Surrogate-model predictions

{"compound": "HfO2", "space_group": "Pca21", "system": "W_Hf–W_Hf center", "method": "ML-predicted HSE06", "binding energy for W_Hf^{3-} + W_Hf^{3-} → (W_Hf–W_Hf)^{6-} (positive if bound) [eV]": -0.42}